Machine-learning estimates, not calculations

compound & functional & remark & work of separation [J/m²] \\
\hline
bcc Cs(100) on an orthorhombic Rh2S3(100) substrate & surrogate r2SCAN+rVV10 & this method failed a lab check: work of separation & 1.42 \\